Surrogate-model predictions

When cubic ScN(100) covered by tetragonal BaHI(001) is calculated with estimated r2SCAN+rVV10, the work of separation is 0.32 J/m². When Ti(0001) on a Mo5Si3(101) substrate is calculated with estimated r2SCAN+rVV10 (remark: this method has passed no lab check, and failed one on pairs that react), the work of separation is 4.87 J/m².